Learned estimates of DFT results (not first-principles results)

When TaInS4 in P2/c is calculated with ML-r2SCAN+rVV10, the estimated band-gap energy is 0.79 eV.